ML-r²SCAN predicts that the (121) surface of lithium indium tin oxide (LiInSnO₄) (space group Imma, #74) (from the bulk band edges) has an IP of 6.98 eV. ML-HSE gives the (001) surface of calcium magnesium beryllium nitride (Ca₉Mg₂BeN₈) (space group I4/mmm, #139) (from the bulk band edges) an IP of 2.47 eV. ML-HSE gives the (110) surface of Zn(BF4)2 (space group C2/c) (from the bulk band edges) an IP of 11.96 eV. ML-r2SCAN+rVV10 predicts that a C₉H₄BrNS₃(211̄) slab (space group C2/c, #15) (from the bulk band edges) has an IP of 5.46 eV. ML-HSE predicts that the (011) surface of scandium tantalum oxide (Sc₃TaO₇) (space group Cmcm, #63) (from the bulk band edges) has an IP of 7.56 eV. ML-r²SCAN predicts that the (010) surface of potassium strontium bismuth oxide (K₃Sr₂BiO₆) (space group C2/m, #12) (from the bulk band edges) has an IP of 4.02 eV. ML-HSE gives the (112̄0) surface of LiVO₃ (lithium metavanadate) (space group R3c, #161) (from the bulk band edges) an IP of 9.22 eV. ML-r²SCAN predicts that the (001) surface of AgBiCo2F8 (space group I422) (from the bulk band edges) has an IP of 5.88 eV. ML-HSE predicts that the (110) surface of zirconium platinum fluoride (ZrPtF₅) (space group P1̄, #2) (from the bulk band edges) has an IP of 7.13 eV. ML-HSE predicts that a C₄H₈Li₂O₈(111) slab (space group P1̄, #2) (from the bulk band edges) has an IP of 7.65 eV. ML-HSE gives an ordered Sr₃.₇₅Ca₁.₂₅PdO₆(112̄) slab (space group P1̄, #2) (from the bulk band edges) an IP of 4.09 eV. ML-r²SCAN predicts that the (102) surface of calcium tantalum oxide (CaTa₂O₄) (space group Pbcm, #57) (from the bulk band edges) has an IP of 3.77 eV.